Estimates for ideal, clean interfaces

crystal & functional & ideal work of separation [J/m^2] \\
\hline
copper (111) (Fm$\bar{3}$m) on top of copper germanide (001) (Pmmn) & surrogate r²SCAN+rVV10 & 2.98 \\